According to ML-r²SCAN+rVV10 with HSE06 band edges, W(110)/ZnAl2O4(001) (spinel type) has an electron injection barrier of 2.4 eV. At the ML-PBEsol level, monoclinic Zr10Lu5Li4Sb20 (C2/m) shows a bulk modulus B of 68 GPa.